# ML estimates for real and hypothetical materials (not calculations)

Calculations on Si0.40625Ge0.59375/GaAs on Ge(110) with ML-HSE06 + spin-orbit coupling (remark: this method failed a lab check) yield a hole barrier from the first layer into the second of 0.3 eV.
With ML-HSE06 + spin-orbit coupling, we obtain for an In0.625Al0.1875Ga0.1875As/Hg0.125Mg0.875S0.625Te0.375 heterostructure, (001) orientation, at the in-plane lattice constant of InP (remark: this method failed a lab check) a hole barrier from the first layer into the second of 0.7 eV.
With ML-HSE06 + spin-orbit coupling, we obtain for a ZnSe1−xTex (x = 0.4375)/AlAs1−xSbx (x = 0.4375) heterostructure, (001) orientation, at the in-plane lattice constant of InP (remark: this method failed a lab check) a hole barrier from the first layer into the second of -0.4 eV.
With ML-HSE06 + spin-orbit coupling, we obtain for an In0.9375Al0.0625As0.5P0.5/In0.3125Ga0.6875As0.1875Sb0.8125 heterostructure, (001) orientation, at the in-plane lattice constant of In0.875Al0.125P (remark: this method failed a lab check) a hole barrier from the first layer into the second of -1.0 eV.
With ML-HSE06 + spin-orbit coupling, we obtain for an InxAl1−xAs (x = 0.9375)/HgxMg1−xSe (x = 0.625) heterostructure, (001) orientation, at the in-plane lattice constant of GaSb (remark: this method failed a lab check) a hole barrier from the first layer into the second of 0.6 eV.
Calculations on a Ge/ZnxCd1−xS (x = 0.4375) heterostructure, (001) orientation, at the in-plane lattice constant of GaAs with ML-HSE06 + spin-orbit coupling (remark: this method failed a lab check) yield a hole barrier from the first layer into the second of 2.0 eV.
With ML-HSE06 + spin-orbit coupling, we obtain for In0.125Al0.875N/Mg0.3125Cd0.0625Zn0.625O on Cd0.25Zn0.75O(0001) (remark: this method failed a lab check) a hole barrier from the first layer into the second of -0.1 eV.
Calculations on an AlxGa1−xAs (x = 0.8125)/Hg0.5625Cd0.4375S0.875Te0.125 heterostructure, (001) orientation, at the in-plane lattice constant of Hg0.125Mg0.875Se with ML-HSE06 + spin-orbit coupling (remark: this method failed a lab check) yield a hole barrier from the first layer into the second of 0.4 eV.
With ML-HSE06 + spin-orbit coupling, we obtain for AlAs0.6875Sb0.3125/In0.75Al0.25As0.5P0.5 on InP(001) (remark: this method failed a lab check) a hole barrier from the first layer into the second of 0.2 eV.
With ML-HSE06 + spin-orbit coupling, we obtain for an InxGa1−xAs (x = 0.3125)/AlAs1−xPx (x = 0.0625) heterostructure, (001) orientation, at the in-plane lattice constant of In0.25Ga0.75As (remark: this method failed a lab check) a hole barrier from the first layer into the second of 0.6 eV.
Calculations on a HgxCd1−xS (x = 0.1875)/AlAs1−xSbx (x = 0.5) heterostructure, (001) orientation, at the in-plane lattice constant of InP with ML-HSE06 + spin-orbit coupling (remark: this method failed a lab check) yield a hole barrier from the first layer into the second of -1.3 eV.
With ML-HSE06 + spin-orbit coupling, we obtain for a Zn0.1875Cd0.3125Mg0.5S/Ge heterostructure, (001) orientation, at the in-plane lattice constant of GaAs (remark: this method failed a lab check) a hole barrier from the first layer into the second of -2.4 eV.